# Properties predicted by machine learning

ML-r2SCAN with hybrid band edges run on SiGe with a Ti0.9Zr0.1O2 overlayer (remark: a learned potential made the glass; this method failed a lab check) finished: conduction-band offset ΔEc (Ti0.9Zr0.1O2 relative to SiGe) = 0.5 eV
ML-r2SCAN with hybrid band edges run on GaN with a Ge0.9Al0.1O1.95 overlayer (remark: a learned potential made the glass; this method failed a lab check) finished: conduction-band offset ΔEc (Ge0.9Al0.1O1.95 relative to GaN) = 1.1 eV
ML-r2SCAN with hybrid band edges run on GaN with a Sc0.9Ga0.1O1.5 overlayer (remark: a learned potential made the glass; this method failed a lab check) finished: conduction-band offset ΔEc (Sc0.9Ga0.1O1.5 relative to GaN) = 1.7 eV
ML-r2SCAN with hybrid band edges run on ML MoS2 with a Zn0.7Y0.3O0.7N0.3 overlayer (remark: a learned potential made the glass; this method failed a lab check) finished: conduction-band offset ΔEc (Zn0.7Y0.3O0.7N0.3 relative to MoS2) = 1.2 eV
ML-r2SCAN with hybrid band edges run on 4H-SiC with a Ti0.7Ra0.3O1.7 overlayer (remark: a learned potential made the glass; this method failed a lab check) finished: conduction-band offset ΔEc (Ti0.7Ra0.3O1.7 relative to 4H-SiC) = -0.1 eV
ML-r2SCAN with hybrid band edges run on GaN with a Ca0.6Ti0.4O1.4 overlayer (remark: a learned potential made the glass; this method failed a lab check) finished: conduction-band offset ΔEc (Ca0.6Ti0.4O1.4 relative to GaN) = 1.5 eV
ML-r2SCAN with hybrid band edges run on 4H-SiC with a Si0.5Sm0.5O1.27N0.32 overlayer (remark: a learned potential made the glass; this method failed a lab check; 4f levels left out) finished: conduction-band offset ΔEc (Si0.5Sm0.5O1.27N0.32 relative to 4H-SiC) = 1.3 eV
ML-r2SCAN with hybrid band edges run on amorphous Ta1O1.82N0.45 on monolayer MoS2 (remark: a learned potential made the glass; this method failed a lab check) finished: conduction-band offset ΔEc (Ta1O1.82N0.45 relative to MoS2) = 0.8 eV
ML-r2SCAN with hybrid band edges run on SiGe with an Al0.6Zr0.4O1.7 overlayer (remark: a learned potential made the glass; this method failed a lab check) finished: conduction-band offset ΔEc (Al0.6Zr0.4O1.7 relative to SiGe) = 1.9 eV
ML-r2SCAN with hybrid band edges run on GaN with a Hf0.7Ge0.3O2 overlayer (remark: a learned potential made the glass; this method failed a lab check) finished: conduction-band offset ΔEc (Hf0.7Ge0.3O2 relative to GaN) = 1.8 eV
ML-r2SCAN with hybrid band edges run on Si with a B2Ti2O7 overlayer (remark: a learned potential made the glass; this method failed a lab check) finished: conduction-band offset ΔEc (B2Ti2O7 relative to Si) = 0.7 eV
ML-r2SCAN with hybrid band edges run on 4H-SiC with a Ta0.8Ti0.2O2.06N0.23 overlayer (remark: a learned potential made the glass; this method failed a lab check) finished: conduction-band offset ΔEc (Ta0.8Ti0.2O2.06N0.23 relative to 4H-SiC) = 0.0 eV